| Crystal | Method | Remark | Unrelaxed work of separation [J/m²] |
|---|---|---|---|
| crystalline Ti3ZrC4/hafnium oxide gate stack | ML-DFT (r2SCAN) | a learned potential made the glass | 1.8 |
| largely disordered palladium/alumina gate stack, interfacial oxygen 2 nm⁻² | ML-DFT (r2SCAN) | a learned potential made the glass | 1.5 |
| AlNb/hafnium oxide gate stack | ML-DFT (r2SCAN) | a learned potential made the glass | 2.2 |
| BeSc/hafnium oxide gate stack | ML-DFT (r2SCAN) | a learned potential made the glass | 3.9 |
| CaBa/hafnium oxide gate stack, interfacial oxygen 4.5 nm⁻² | ML-DFT (r2SCAN) | a learned potential made the glass | 3.0 |
| Ba3C/silica gate stack | ML-DFT (r2SCAN) | a learned potential made the glass | 2.8 |
| Pt3Hf on amorphous HfSiO4 | ML-DFT (r2SCAN) | a learned potential made the glass | 1.2 |
| Re3Al/alumina gate stack | ML-DFT (r2SCAN) | a learned potential made the glass | 2.1 |
| crystalline HfPbN2/silica gate stack | ML-DFT (r2SCAN) | a learned potential made the glass | 0.6 |
| Mo3Ag/zirconia gate stack | ML-DFT (r2SCAN) | a learned potential made the glass | 1.5 |
| Ga3Ru/hafnium oxide gate stack | ML-DFT (r2SCAN) | a learned potential made the glass | 0.9 |
| Hf3Mn/hafnium silicate gate stack | ML-DFT (r2SCAN) | a learned potential made the glass | 2.9 |